Output of a DFT surrogate (not calculations).

Compound	Symmetry	Case	Method	Remark	Result
Si(111) with a NbGa3 overlayer	-	-	ML-r2SCAN with HSE06 band edges	this method failed a lab check	φBn 0.53 eV
(116)-oriented HfRh2Ag3 surface	#123	-	ML-PBEsol	-	γ_surf 1.59 J/m^2
a-(TeO2)0.63(HfO2)0.37	-	-	ML-r2SCAN+rVV10	a learned potential made the glass	modulus of elasticity 61 GPa
MgC2O2N2	#161	vacant O site	ML-DD-RSH-CAM	further charges may be stable	(+/0) thermodynamic transition level above the valence band edge 3.01 eV
AlGaN2(010) [Pmc2_1] [wurtzite (10-10)] contacted by TiW(100) [Fd-3m] [bcc (100)]	-	-	ML-r2SCAN+rVV10 with HSE06 band edges	this method failed a lab check	φBn 1.64 eV
Tm2SiN3	#164	-	ML-r²SCAN	-	formation energy -1.63 eV per atom
K2CdTeS	#40	-	ML-HSE06	-	predicted Eg 2.53 eV
Mg8Ni2Pt	#12	-	ML-r²SCAN	-	plasma energy 5.22 eV
Na2Mg5(PO4)4	#2	-	ML-r²SCAN	-	mh* 10.9 m_e
(100)-oriented HfAl surface	#123	-	ML-PBEsol	-	electron work function 4.34 eV
Ca2ZnO3	Cmc21	Ni on Zn's site	ML-r2SCAN with HSE06 band edges	further charges may be stable	(0/−) thermodynamic transition level above the valence band edge 3.87 eV
(010)-oriented ordered In0.25Ga0.75N surface	#8	from the bulk band edges	ML-r²SCAN	-	valence band maximum below the vacuum level 5.57 eV
Fm-3m Rh2P(100) on Fm-3m DyH2(110)	-	-	ML-r2SCAN+rVV10	this method failed a lab check	work of separation W_sep 3.34 J/m^2
Y8Mg2In2Te11	#164	-	ML-r2SCAN+rVV10	-	plasma energy 1.79 eV
LaOs2 on β-Ga2O3(100)	-	-	ML-r2SCAN with HSE06 band edges	this method failed a lab check	φBn 0.10 eV
a-(HfO2)0.742(Nb2O5)0.258	-	-	ML-r²SCAN	a learned potential made the glass	static dielectric constant ε0 20.2
In0.5Ga0.5As/In0.4375Ga0.5625As0.8125P0.1875 interface grown on InP(001)	-	-	ML-HSE06 + SOC	this method failed a lab check	conduction band offset of In0.4375Ga0.5625As0.8125P0.1875 with respect to In0.5Ga0.5As 0.09 eV
calcium pyrovanadate (Ca2V2O7)	#63	-	ML-GW (G0W0@HSE06)	-	predicted Eg 5.68 eV
AmSbSe3	#13	evaluated at temperature T = 300 K	ML-r2SCAN+rVV10	-	isotopically pure lattice thermal conductivity 1.01 W/(m·K)
InP with a Ca0.9Si0.1O1.1 overlayer	-	-	ML-r2SCAN with hybrid band edges	a learned potential made the glass; this method failed a lab check	electron injection barrier 2.26 eV
strontium orthogermanate (Sr2GeO4)	#62	(100) facet	ML-r2SCAN+rVV10	-	valence band maximum below the vacuum level 4.44 eV
Sr11Mn2N10	#8	-	ML-r²SCAN	-	electron effective mass m* 5.3 m_e
crystalline PtTaN2–Al2O3 interface	-	-	ML-r²SCAN	a learned potential made the glass; this method failed a lab check	EWF 4.95 eV
MgW–SiO2 interface	-	-	ML-r²SCAN	a learned potential made the glass; this method failed a lab check	EWF 3.33 eV